{"formula": "Si₃Sb₂", "sg": "Pnma", "xc": "ML-r²SCAN", "volume [Å³ per atom]": 26.2}
{"formula": "SnVTiScP₂", "sg": "Immm", "xc": "ML-r²SCAN", "interband ε2 (1.5 eV)": 22.4}
{"formula": "YB₆", "sg": "Pm3̄m", "xc": "ML-r²SCAN", "interband ε2 (1.25 eV)": 0.67}
{"formula": "Zn₂Be₃Mn₁₅Te₂₀", "sg": "Pccm", "xc": "ML-HSE", "reflectance below the gap": 0.214}
{"formula": "AuYBaTe₂Se", "sg": "Cmcm", "xc": "ML-r²SCAN", "r2SCAN gap without the coupling [eV]": 1.03}
{"formula": "AlSiP", "sg": "P3m1", "case": "Te atom occupying a P lattice site (TeP), in the growth that favours it most", "xc": "ML-r²SCAN with HSE06 band edges", "remark": "further charges may be stable", "formation energy with Fermi level at valence band top (charge 0) [eV]": 1.19}
{"formula": "kesterite Cu₂ZnSnS₄ (001) on top of cubic SrO (100)", "xc": "ML-r²SCAN+rVV10", "interface dipole [eV]": 2.15}
{"formula": "ZnMgS₂", "sg": "Cmmm", "xc": "ML-r²SCAN + spin-orbit coupling", "r2SCAN gap with the coupling [eV]": 3.13}